Neural-network predictions for materials that may not exist (not simulated directly)

We ran ML-r²SCAN on MoCr<sub>2</sub>Ge in P4<sub>2</sub>/mmc, No. 131 and found that its largest sphere-integrated spin magnetic moment is 2.3 μ_B.